ML estimates for possibly hypothetical materials (not simulated directly)

ML-r2SCAN+U gives cubic BiCu<sub>6</sub>O<sub>8</sub> (#225) a heat of formation of -0.82 eV/atom.

ML-r²SCAN gives Dy2Cr2GeTe3Se (C2/c) a bulk modulus K of 62 GPa.

ML-r²SCAN gives the (101) facet of tetragonal Ti<sub>4</sub>CrSi<sub>3</sub> (#140) a surface energy per unit area of 2.15 J/m2.

ML-r2SCAN with HSE06 band edges predicts that an YCu<sub>5</sub>/GaN (000-1) stack (remark: this method failed a lab check) has a barrier height Φ<sub>Bn</sub> of 0.63 eV.

ML-HSE predicts that orthorhombic BaGa<sub>2</sub>Se<sub>3</sub>S (#44) has a high-frequency dielectric constant ε<sub>∞</sub> of 5.35.

ML-r²SCAN gives monoclinic AgTiO(AsO<sub>4</sub>) (#15) a CBM effective mass of 1.34 m_e.

ML-HSE06 + spin-orbit coupling gives the InGaAs (In fraction 0.75)/InAsP (P fraction 0.5) heterojunction grown on GaAs<sub>0.5</sub>P<sub>0.5</sub>(001) (remark: this method failed a lab check) a ΔE<sub>v</sub> (first layer relative to the second layer) of 0.22 eV.

ML-r²SCAN gives TbAl7N8 (Cm) a CBM effective mass of 0.33 m_e.

ML-r²SCAN gives monoclinic SrMnS<sub>2</sub> (#12) a G-modulus of 24.2 GPa.

ML-r²SCAN predicts that AlIn5 (C2/m) has a ħω_p of 8.91 eV.

ML-r2SCAN with HSE06's shift predicts that amorphous Si91Lu9 oxynitride with 18% N (remark: a learned potential made the glass; this method failed a lab check) has an estimated Tauc gap of 5.63 eV.

ML-r²SCAN gives the (0001) surface of Y3ZrPSn3 (P-6c2) a work function of 3.93 eV.

ML-r2SCAN with HSE06 band edges predicts that Al<sub>Mg</sub> in monoclinic magnesium pyrovanadate (#14) (remark: further charges may be stable) has a charge-state transition level (+1/0) referenced to the VBM of 3.68 eV.

ML-GGA-PBEsol gives the (20-23) facet of hexagonal AuCeC<sub>2</sub> (#194) a surface energy per unit area of 1.13 J/m2.

ML-r²SCAN predicts that orthorhombic Rb<sub>6</sub>Li<sub>9</sub>La<sub>2</sub>SeF<sub>19</sub> (#72) (remark: without LO-TO splitting) has a highest-frequency Γ mode without LO–TO splitting of 569 cm-1.

ML-r2SCAN with HSE06 band edges gives Sb<sub>i</sub> in orthorhombic La<sub>3</sub>SbO<sub>7</sub> (#20) (Δμ at the growth limit of lowest defect ΔH<sub>f</sub>) (remark: further charges may be stable) a defect formation energy E^f for a mid-gap Fermi level of 2.98 eV.

ML-DD-r2SCANH with spin-orbit coupling gives tetragonal Rb<sub>2</sub>CaFeF<sub>6</sub> (#124) an estimated band-gap energy of 6.06 eV.

ML-r²SCAN gives the (100) facet of tetragonal TiNiCo<sub>2</sub> (#123) a surface energy per unit area of 2.63 J/m2.

ML-r2SCAN+rVV10 gives amorphous Si64Al31Ti5 oxide (remark: a learned potential made the glass) a dens. of 2.46 g cm⁻³.

ML-r2SCAN+rVV10 gives amorphous 79TeO<sub>2</sub>–21SiO<sub>2</sub> (mol%) (remark: a learned potential made the glass) an energy of formation from the elements of -1.45 eV/atom.

ML-r²SCAN predicts that monoclinic NaGeS<sub>2</sub> (#10) (temp. 300 K) has a κ<sub>L</sub> (isotopically pure) of 1.83 W/mK.

ML-r2SCAN with HSE06's shift gives amorphous Nb47Mg34Ba19 oxide (remark: a learned potential made the glass; this method failed a lab check) an estimated Tauc gap of 4.63 eV.

ML-r2SCAN+rVV10 gives monolayer GeSe on Sn(101) a work per unit area to rigidly separate the interface of 0.51 J/m2.

ML-r²SCAN gives the (110) facet of cubic cobalt monohydride (#225) a work function of 4.49 eV.